Estimates for ideal, clean interfaces

Mo3Te4(10-11)/dinickel silicide (100) by ML-r2SCAN+rVV10 -> work of separation 1.89 J/m²
CdZnTe2(100) [zincblende (110)]/germanium selenide (100) by ML-r2SCAN+rVV10 -> work of separation 0.28 J/m²
LaRh2(110)/PdCu3(110) by ML-r2SCAN+rVV10 -> work of separation 3.79 J/m²
hexagonal cobalt(10-11)/zirconium monogermanide (110) by ML-r2SCAN+rVV10 -> work of separation 3.01 J/m²
barium metaplumbate (121)/cubic zirconia(110) by ML-r2SCAN+rVV10 -> work of separation 2 J/m²
Sr3P4(010)/bismuth oxyfluoride (001) by ML-r2SCAN+rVV10 -> work of separation 0.66 J/m²
tungsten disilicide (110)/potassium zinc fluoride (110) by ML-r2SCAN+rVV10 (remark: this method failed a lab check: work of separation) -> work of separation 1.15 J/m²
Pm-3m Cu3Au(100) on I4/mcm CuAl2(101) by ML-r2SCAN+rVV10 -> work of separation 3.06 J/m²
yttrium phosphate (100)/hexagonal cadmium sulfide (10-10) by ML-r2SCAN+rVV10 -> work of separation 0.47 J/m²
P42/mnm CrO2(100) on P213 CoSi(100) by ML-r2SCAN+rVV10 -> work of separation 2.18 J/m²
Pnma FeB(110) on Fd-3m ZnRh2O4(110) by ML-r2SCAN+rVV10 (remark: this method failed a lab check: work of separation) -> work of separation 3.19 J/m²
trinickel silicide (100)/diiron boride (001) by ML-r2SCAN+rVV10 -> work of separation 5.94 J/m²
Ti2AlC(0001)/barium calcium tungstate (101) by ML-r2SCAN+rVV10 (remark: this method failed a lab check: work of separation) -> work of separation 1.68 J/m²
YbHg(111)/calcium hydride chloride (001) by ML-r2SCAN+rVV10 (remark: this method failed a lab check: work of separation) -> work of separation 0.38 J/m²
C2/m CuAl(11-2) on F-43m ZrCoBi(110) by ML-r2SCAN+rVV10 (remark: this method failed a lab check: work of separation) -> work of separation 2.42 J/m²
RbHoSe2(10-11)/magnesium silicon nitride (100) by ML-r2SCAN+rVV10 -> work of separation 0.68 J/m²
Pm-3m ErMg(100) on Pm-3m TiTc(111) by ML-r2SCAN+rVV10 -> work of separation 3.6 J/m²
tantalum hemicarbide (0001)/barium iodide (100) by ML-r2SCAN+rVV10 (remark: this method failed a lab check: work of separation) -> work of separation 0.89 J/m²
Zr3O(0001)/MnGa(001) by ML-r2SCAN+rVV10 -> work of separation 3.82 J/m²
magnesium tantalate (100)/ruthenium monosilicide (100) by ML-r2SCAN+rVV10 -> work of separation 1.02 J/m²
CoGa(110)/rubidium oxide (110) by ML-r2SCAN+rVV10 (remark: this method failed a lab check: work of separation) -> work of separation 1.01 J/m²
P63mc PbI2(0001) [4H polytype] on P-6m2 GaSe(0001) by ML-r2SCAN+rVV10 -> work of separation 0.19 J/m²
Pnma Li3PO4(100) on Fddd Ag2SO4(001) by ML-r2SCAN+rVV10 -> work of separation 1.01 J/m²
barium aluminate (0001)/tetragonal zirconia(100) by ML-r2SCAN+rVV10 -> work of separation 2.05 J/m²
NbRh3(111)/zinc metasilicate (100) by ML-r2SCAN+rVV10 (remark: this method failed a lab check: work of separation) -> work of separation 1.94 J/m²
titanium diantimonide (110)/copper germanium telluride (121) by ML-r2SCAN+rVV10 -> work of separation 1.07 J/m²
TaNi2(001)/hexagonal niobium nitride (10-10) by ML-r2SCAN+rVV10 -> work of separation 3.05 J/m²
Pt2Si3(10-10)/LuRh2(100) by ML-r2SCAN+rVV10 -> work of separation 3.72 J/m²
cesium lead fluoride (100)/sodium oxide (111) by ML-r2SCAN+rVV10 -> work of separation 0.58 J/m²
tungsten mononitride (10-10)/potassium arsenide (0001) by ML-r2SCAN+rVV10 (remark: this method failed a lab check: work of separation) -> work of separation 0.81 J/m²
iron(110)/hexagonal molybdenum ditelluride (0001) by ML-r2SCAN+rVV10 (remark: this method failed a lab check: work of separation) -> work of separation 1.49 J/m²
Pm-3m ThTe(111) on Fm-3m Al(100) by ML-r2SCAN+rVV10 -> work of separation 1.97 J/m²